Compound	Functional	Remark	Valence band offset of Al0.1875Ga0.8125Sb with respect to GaAs0.0625Sb0.9375 [eV]
Al0.1875Ga0.8125Sb/GaAs0.0625Sb0.9375 interface (substrate: GaSb(110))	ML-HSE06 + SOC	this method failed a lab check	-0.06